Predictions of a model fitted to DFT for possibly hypothetical materials (not calculations)

ML-r²SCAN+rVV10 run on Hf10FeIrS12 [I-42m] finished: elastic tensor component C66 = 71.7 GPa
ML-r2SCAN meta-GGA run on Au2GeSb4 [C2/m] finished: elastic tensor component C66 = 29.9 GPa
ML-r2SCAN meta-GGA run on AlCuBi [I4/mmm] finished: elastic tensor component C66 = 37.7 GPa
ML-r2SCAN meta-GGA run on Mn2Pd9In [P4/mmm] finished: elastic tensor component C66 = 78.9 GPa
ML-r2SCAN meta-GGA run on Mg4Sc2Ge2SbAs [Pmm2] finished: elastic tensor component C66 = 40.4 GPa
ML-r2SCAN meta-GGA run on MgRuO(SbO4) [P-1] finished: elastic tensor component C66 = 60.9 GPa
ML-r2SCAN meta-GGA run on KLuZnTe3 [Cmcm] finished: elastic tensor component C66 = 15.9 GPa
ML-r²SCAN+rVV10 run on Rb3Pb2NpS6 [C2/m] finished: elastic tensor component C66 = 19.5 GPa
ML-r²SCAN+U run on Sr4FeMo3O12 [Immm] finished: elastic tensor component C66 = 85.8 GPa
ML-r2SCAN meta-GGA run on Sr2NbO(PO4)2F [P21] finished: elastic tensor component C66 = 37.6 GPa
ML-r2SCAN meta-GGA run on LaNb5C4 [C2/m] finished: elastic tensor component C66 = 107.8 GPa
ML-r²SCAN+rVV10 run on C24H20GeCs [I-42m] finished: elastic tensor component C66 = 5.5 GPa